Machine-learning estimates, not calculations

Formula; Functional; Work per unit area to separate the interface into two free surfaces [J m⁻²]
R-3c GaBO3(10-14) on a Fm-3m RbCl(100) substrate; ML-r2SCAN+rVV10; 0.42
P-6m2 MoC(10-10) on a Cmcm TiSi2(010) substrate; ML-r2SCAN+rVV10; 4.25